Machine-learning estimates, not calculations

Within ML-estimated HSE06, interstitial Fe directly beside S on the O sublattice in bixbyite In2O3 (remark: shallow levels aren't counted) is found to have a +5/+4 thermodynamic level (from VBM) of 0.29 eV.
Within estimated HSE06, Cl in place of one Sb atom next to substitutional O on the Sb sublattice in zinc-blende GaSb (F-43m) (remark: shallow levels aren't counted) is found to have a transition level above valence band (0/-1) of 0.7 eV.